Values estimated by a neural network for known or invented materials (not simulated directly):

When ScIn₂FeO₆ (C2/c) is calculated with ML-r2SCAN+U, with HSE06's ε∞, the static dielectric constant is 15.3.
When Ca5(AsO4)3F (P63/m) is calculated with ML-DFT (r2SCAN), the static dielectric constant is 10.7.